Machine-learning estimates, not calculations

[ML-r2SCAN] fluorite-type calcium fluoride, germanium–vacancy pair moving on the calcium sublattice, q = 0: migration barrier = 2.03 eV
[ML-estimated r2SCAN] zinc-blende boron nitride, palladium hopping between interstitial positions, q = 0: migration barrier = 1.49 eV
[ML-estimated r2SCAN] 4H-silicon carbide, zinc–vacancy pair moving on the silicon sublattice, q = -3: migration barrier = 3.2 eV
[ML-predicted r2SCAN] zinc-blende boron arsenide, beryllium–vacancy pair moving on the boron sublattice, q = -2: migration barrier = 3.27 eV
[surrogate r2SCAN] α-quartz germanium dioxide, cobalt hopping between interstitial positions, q = 0: migration barrier = 0.42 eV
[ML-predicted r2SCAN] rock-salt zirconium nitride, germanium–vacancy pair moving on the zirconium sublattice: migration barrier = 3.5 eV
[surrogate r2SCAN] cadmium telluride, calcium–vacancy pair moving on the cadmium sublattice, q = -2: migration barrier = 1.3 eV
[ML-predicted r2SCAN] fluorite-type nickel disilicide, tin–vacancy pair moving on the silicon sublattice: migration barrier = 1.79 eV
[surrogate r2SCAN] magnesium oxide, gold hopping between interstitial positions, q = +3: migration barrier = 1.35 eV
[estimated r2SCAN] ZrO2 (space group P42/nmc), S migration by the vacancy mechanism, tetragonal, on O's site, paired with a vacancy of O, charge +2: migration barrier = 1.6 eV
[estimated r2SCAN] orthorhombic yttrium fluoride, tantalum hopping between interstitial positions, q = +2: migration barrier = 1.74 eV
[ML-estimated r2SCAN] ZnTe (space group F-43m), Ru migration by the interstitial mechanism, zinc-blende, charge +1: migration barrier = 0.7 eV
[ML-HSE06] aluminum nitride, oxygen–vacancy pair moving on the nitrogen sublattice, q = 0: migration barrier = 5.03 eV
[estimated r2SCAN] cuprite cuprous oxide, indium hopping between interstitial positions, q = +3: migration barrier = 0.74 eV
[estimated HSE06] TiO2 (space group I41/amd), Pt migration by the interstitial mechanism, anatase, charge +4: migration barrier = 2.1 eV
[ML-HSE06] wurtzite beryllium oxide, tungsten hopping between interstitial positions, q = +4: migration barrier = 2.93 eV
[ML-predicted r2SCAN] InP (space group F-43m), Bi migration by the interstitial mechanism, zinc-blende, charge +1: migration barrier = 0.97 eV
[ML-predicted r2SCAN] hexagonal lanthanum oxide, phosphorus–vacancy pair moving on the oxygen sublattice, q = +1: migration barrier = 1.58 eV
[ML-r2SCAN] rhombohedral yttrium oxyfluoride, palladium hopping between interstitial positions, q = +1: migration barrier = 1.67 eV
[ML-predicted r2SCAN] tetragonal strontium titanate, molybdenum hopping between interstitial positions, q = +2: migration barrier = 1.78 eV
[ML-predicted r2SCAN] gallium phosphide, manganese hopping between interstitial positions, q = +1: migration barrier = 0.56 eV
[ML-r2SCAN] tetragonal tin monoxide, indium hopping between interstitial positions, q = +3: migration barrier = 0.8 eV
[ML-estimated HSE06] corundum alumina, arsenic–vacancy pair moving on the aluminum sublattice, q = -1: migration barrier = 2.58 eV
[estimated HSE06] rutile tin dioxide, tantalum hopping between interstitial positions, q = +2: migration barrier = 1.68 eV